Sb₁₁Se₈₁S₈ glass (at.%) / ML-r2SCAN+D3 (remark: a learned potential made the glass) / ΔE_form 0.04 eV/atom
Si₇As₁₇Te₇₆ glass (at.%) / ML-r2SCAN+D3 (remark: a learned potential made the glass) / ΔE_form 0.10 eV/atom
Si₁₉Sb₃₅Te₄₆ glass (at.%) / ML-r2SCAN+D3 (remark: a learned potential made the glass) / ΔE_form 0.05 eV/atom
(SiO₂)₀.₈₅₁(Sc₂O₃)₀.₀₆₉(La₂O₃)₀.₀₅₇(Al₂O₃)₀.₀₂₃ glass / ML-r2SCAN (remark: a learned potential made the glass) / ΔE_form -3.09 eV/atom
amorphous Si54Sr42Ta4 oxide / ML-r2SCAN (remark: a learned potential made the glass) / ΔE_form -3.12 eV/atom
Ga₁₅Ta₈Se₇₇ glass (at.%) / ML-r2SCAN+D3 (remark: a learned potential made the glass) / ΔE_form -0.34 eV/atom
amorphous As23Si17Se60 / ML-r2SCAN+D3 (remark: a learned potential made the glass) / ΔE_form -0.21 eV/atom
amorphous Si38Sr33Al29 oxide / ML-r2SCAN (remark: a learned potential made the glass) / ΔE_form -3.16 eV/atom
Ge₄₀Se₄₀As₂₀ glass / ML-r2SCAN+D3 (remark: a learned potential made the glass) / ΔE_form -0.06 eV/atom
As₂₇Sb₅₂S₂₁ glass (at.%) / ML-r2SCAN+D3 (remark: a learned potential made the glass) / ΔE_form -0.01 eV/atom
amorphous As81La16Al3 oxynitride with 34% N / ML-r2SCAN (remark: a learned potential made the glass) / ΔE_form -1.61 eV/atom
amorphous As39Si22S39 / ML-r2SCAN+D3 (remark: a learned potential made the glass) / ΔE_form -0.27 eV/atom